Formula  Method  Remark  Predicted band gap energy by the Tauc method [eV]
amorphous Zr48La28Nb24 oxide  ML-r2SCAN with HSE06's shift  a learned potential made the glass; this method failed a lab check  4.6
amorphous TeO2–PbO (78 mol% TeO2, 22 mol% PbO)  ML-r2SCAN with HSE06's shift  a learned potential made the glass; this method failed a lab check  3.6
amorphous Al0.37Hf0.35Zr0.28O1.41N0.27  ML-r2SCAN with HSE06's shift  a learned potential made the glass; this method failed a lab check  4.1
amorphous TiO2–Al2O3–SiO2 (77.8 mol% TiO2, 11.1 mol% Al2O3, 11.1 mol% SiO2)  ML-r2SCAN with HSE06's shift  a learned potential made the glass; this method failed a lab check  4.1
amorphous Ta2O5–Lu2O3 (94 mol% Ta2O5, 6 mol% Lu2O3)  ML-r2SCAN with HSE06's shift  a learned potential made the glass; this method failed a lab check  4.7
amorphous TeO2–HfO2 (88 mol% TeO2, 12 mol% HfO2)  ML-r2SCAN with HSE06's shift  a learned potential made the glass; this method failed a lab check  3.6
amorphous Al37Si33B30 oxynitride with 26% N  ML-r2SCAN with HSE06's shift  a learned potential made the glass; this method failed a lab check  5.6
amorphous Si0.88Ge0.12O1.33N0.44  ML-r2SCAN with HSE06's shift  a learned potential made the glass; this method failed a lab check  4.9
amorphous Hf66P19Y10La5 oxide  ML-r2SCAN with HSE06's shift  a learned potential made the glass; this method failed a lab check  5.7
amorphous Al2O3–SiO2–Ga2O3 (47.7 mol% Al2O3, 48.5 mol% SiO2, 3.8 mol% Ga2O3)  ML-r2SCAN with HSE06's shift  a learned potential made the glass; this method failed a lab check  5.6
amorphous Si63Ca25B12 oxynitride with 10% N  ML-r2SCAN with HSE06's shift  a learned potential made the glass; this method failed a lab check  6.1
amorphous Si0.83Al0.17O1.17N0.5  ML-r2SCAN with HSE06's shift  a learned potential made the glass; this method failed a lab check  5.6
amorphous Si33Te52Se15 (at.%)  ML-r2SCAN with HSE06's shift  a learned potential made the glass; this method failed a lab check  1.3
amorphous HfO2–Na2O–ZrO2 (55.2 mol% HfO2, 22.7 mol% Na2O, 22.1 mol% ZrO2)  ML-r2SCAN with HSE06's shift  a learned potential made the glass; this method failed a lab check  5.4
amorphous Sc2O3–SiO2 (94.2 mol% Sc2O3, 5.8 mol% SiO2)  ML-r2SCAN with HSE06's shift  a learned potential made the glass; this method failed a lab check  5.4
amorphous HfO2–MgO–Lu2O3 (66.7 mol% HfO2, 25.8 mol% MgO, 7.5 mol% Lu2O3)  ML-r2SCAN with HSE06's shift  a learned potential made the glass; this method failed a lab check  5.5
amorphous Al2O3–La2O3–SiO2–HfO2 (47.5 mol% Al2O3, 22 mol% La2O3, 16.9 mol% SiO2, 13.6 mol% HfO2)  ML-r2SCAN with HSE06's shift  a learned potential made the glass; this method failed a lab check  6.1
amorphous Si0.83Zr0.17O0.84N0.77  ML-r2SCAN with HSE06's shift  a learned potential made the glass; this method failed a lab check  3.8
amorphous Mo47B30Al23 oxynitride with 50% N  ML-r2SCAN with HSE06's shift  a learned potential made the glass; this method failed a lab check  3.1
amorphous Ta51Nb28Hf21 oxide  ML-r2SCAN with HSE06's shift  a learned potential made the glass; this method failed a lab check  4.4
amorphous HfO2–Al2O3–SiO2 (75.6 mol% HfO2, 16.3 mol% Al2O3, 8.1 mol% SiO2)  ML-r2SCAN with HSE06's shift  a learned potential made the glass; this method failed a lab check  5.7
amorphous Y0.34Mg0.28Si0.24Ba0.14O0.56N0.56  ML-r2SCAN with HSE06's shift  a learned potential made the glass; this method failed a lab check  3.4
amorphous Si73Ag27 oxide  ML-r2SCAN with HSE06's shift  a learned potential made the glass; this method failed a lab check  4.5
amorphous SiO2–Na2O–Lu2O3–ZrO2 (41.3 mol% SiO2, 20 mol% Na2O, 13.3 mol% Lu2O3, 25.3 mol% ZrO2)  ML-r2SCAN with HSE06's shift  a learned potential made the glass; this method failed a lab check  5.6